At the ML-DFT-r2SCAN level, NaMn₂InSe₄ [No. 65] (remark: without LO-TO splitting) shows an ω_max(Γ) of 209 cm⁻¹.